O vacancy hopping in SnIr3O8 (Immm, No. 71) (path: the easiest) was studied in ML-r2SCAN on a learned potential's paths, where its migration barrier equals 2.7 eV. A dilute Cr solute in Hf (P63/mmc) was studied in ML-r²SCAN, where its heat of solution from its element equals 0.8 eV.